Estimated by a model fitted to DFT

Pm-3m ZrRu(100) on Fd-3m HfMo2(100) by surrogate r²SCAN+rVV10 -> work of separation per unit area 5.19 J/m^2
WB<sub>2</sub>(0001) (P6<sub>3</sub>/mmc)/AlP(111)B (F-43m) interface by surrogate r²SCAN+rVV10 (remark: this method failed a lab check: work of separation) -> work of separation per unit area 3.65 J/m^2
Na<sub>3</sub>AgO<sub>2</sub>(110) (Ibam)/ZnTe(100) (F-43m) interface by surrogate r²SCAN+rVV10 -> work of separation per unit area 0.96 J/m^2
Ta<sub>2</sub>GaC(0001) (P6<sub>3</sub>/mmc)/Rb<sub>2</sub>PtS<sub>2</sub>(011) (Immm) interface by surrogate r²SCAN+rVV10 (remark: this method failed a lab check: work of separation) -> work of separation per unit area 0.58 J/m^2